Learned estimates of DFT results for materials that may not exist (not first-principles results).

compound & space group & functional & shear modulus [GPa] \\
\hline
Ru2CuAl3 & P-3m1 & ML-r2SCAN meta-GGA & 107 \\
Bi2(SeO4)(AsO3)2 & C2/c & ML-r2SCAN meta-GGA & 25.5 \\
Al26Co30Cu6Pd3Pt3 & P4/mmm & ML-r2SCAN+rVV10 & 103 \\
ZnFe2Te4 & Ama2 & ML-r2SCAN meta-GGA & 13.6 \\
Mn15Si17O48 & P1 & ML-r2SCAN+U & 46.6 \\
ZrTa4Mn5 & P4/mmm & ML-r2SCAN meta-GGA & 109 \\
Ni2PdSn3 & Fmm2 & ML-r2SCAN meta-GGA & 52 \\
La2Si4NiIr & Amm2 & ML-r2SCAN meta-GGA & 64 \\
W4GeSi7 & P4mm & ML-r2SCAN meta-GGA & 195 \\
AgBiC12 & P6/mmm & ML-r2SCAN meta-GGA & 81 \\
ZrMo2C3 & P63/mmc & ML-DFT-LDA & 210 \\
Ce2MgSc6Zn5Ge19 & P4/mmm & ML-r2SCAN meta-GGA & 43.5 \\
Ru3MgSiAs & Amm2 & ML-r2SCAN meta-GGA & 85 \\
ScTa2O6 & Fdd2 & ML-r2SCAN meta-GGA & 94 \\
Ca2Pt2Pd & P4/mbm & ML-r2SCAN meta-GGA & 33.7 \\
La4Ta2Ti3Al7Ni4 & Amm2 & ML-r2SCAN meta-GGA & 51 \\
TiTeS & P3m1 & ML-r2SCAN+D4 & 19.5 \\
Ti6VZn3C3 & Cmcm & ML-r2SCAN meta-GGA & 92 \\
NbTcGa2Al8 & P312 & ML-r2SCAN meta-GGA & 94 \\
Ca4MgCdNiS7 & R3m & ML-r2SCAN meta-GGA & 39.9 \\
Ti9AlSi4 & I4/mcm & ML-r2SCAN meta-GGA & 84 \\
Ac3AsS3 & R3c & ML-r2SCAN+rVV10 & 37.5 \\
Co4Sb3As & Pmm2 & ML-r2SCAN meta-GGA & 75 \\
Hf2MnRh & Fm-3m & ML-r2SCAN meta-GGA & 92 \\
LaFeTe2 & Cmcm & ML-r2SCAN meta-GGA & 23.8 \\
La3Ta3Au2Zn & P-62m & ML-r2SCAN meta-GGA & 26.6 \\
Ba12Rh5Fe & Pm & ML-r2SCAN+rVV10 & 6.7 \\
Zr5MnSb3 & P63/mcm & ML-DFT (PBEsol) & 62 \\
CaAcHf7AgSn7Te24 & Cmc21 & ML-r2SCAN+rVV10 & 15.9 \\
Ca2CuTi2 & C2/m & ML-r2SCAN meta-GGA & 21.3 \\
Zr2RuAu & Fm-3m & ML-r2SCAN meta-GGA & 29.0 \\
Mn4Al3P5 & P-3m1 & ML-r2SCAN meta-GGA & 56 \\